Estimates, from a fitted model

Columns: ML-estimated thermal conductivity κ [W/m·K]; ML-estimated shear modulus [GPa]; ML-estimated volume per atom [Å³]; ML-estimated coefficient of linear thermal expansion [10⁻⁶/K]; ML-estimated highest optical mode frequency [cm⁻¹]
Rb2Ti2Te5, 0.58, 11.7, 33, 27, 290
LuCuY5S10, 1.6, 32.1, 22, 9, 370
CaCd2Bi2, 1.3, 16.4, 30, 18, 140
Tl3Y5O12, 4.0, 55, 14.5, 9, 620
Ca2V4Zn4PbO17, 1.5, 35.1, 13.1, 9, 900
Na2Ge2Te5, 0.67, 7.6, 32, 23, 260
PrSbPt, 3.4, 41.4, 24, 12, 160
Zr0.1Hf0.9CoSb, 10, 84, 18.4, 8, 250